- tetragonal Bi<sub>2</sub>Hf<sub>25</sub>Zr<sub>13</sub>Ge<sub>12</sub>O<sub>104</sub> [I-4]: ML-DFT (r2SCAN) bulk modulus 218 GPa